the PtS2(0001)/SiC(111)A (F-43m) interface, lattice match 2 was studied in ML-r²SCAN+rVV10 with HSE06 band edges, where its valence offset (film less substrate) equals 1.10 eV.
the SrGd2O4(001)/Si(100) interface, lattice match 3 was studied in ML-r²SCAN+rVV10 with HSE06 band edges (remark: 4f levels left out), where its valence offset (film less substrate) equals -3.20 eV.